MnPt(101)/cubic La₂O₃(110) by ML-r2SCAN+rVV10 with HSE06 band edges (remark: this method failed a lab check) => electron injection barrier 1.9 eV
P21/m TaSe3(001) on Pbcn CaNb2O6(100) by ML-r2SCAN+rVV10 with HSE06 band edges (remark: this method failed a lab check) => electron injection barrier 4.5 eV
P-3m1 Sb2Te(0001) on P63mc AlN(11-20) by ML-r2SCAN+rVV10 with HSE06 band edges (remark: this method failed a lab check) => electron injection barrier 3.3 eV
TaC(100)/AlN(101̄0) by ML-r2SCAN+rVV10 with HSE06 band edges (remark: this method failed a lab check) => electron injection barrier 2.8 eV
TiTe₂(0001)/MgSb₂O₆(100) by ML-r2SCAN+rVV10 with HSE06 band edges (remark: this method failed a lab check) => electron injection barrier 0.0 eV
Fm-3m TiN(100) on Pmn21 Ag3PS4(010) by ML-r2SCAN+rVV10 with HSE06 band edges (remark: this method failed a lab check) => electron injection barrier 0.5 eV
Fm-3m TaC(100) on F-43m ZnSe(100) by ML-r2SCAN+rVV10 with HSE06 band edges (remark: this method failed a lab check) => electron injection barrier 0.8 eV
ErSb(100)/CuAlSe₂(103) by ML-r2SCAN+rVV10 with HSE06 band edges (remark: this method failed a lab check; 4f levels left out) => electron injection barrier 1.1 eV